a-Ga$_{10}$Se$_{83}$S$_{7}$ (at.%) / ML-r2SCAN+rVV10 (remark: a learned potential made the glass) / CN_avg 2.3